Calculated results with some random noise added

We ran approximate HSE06 on the C_O-Li_i pair in monoclinic HfO2 (remark: C_O–Li_i(+5) may not be converged) and found that its binding energy of the complex formed via C_O(+4) + Li_i(+1) → C_O–Li_i(+5) is -0.4 eV.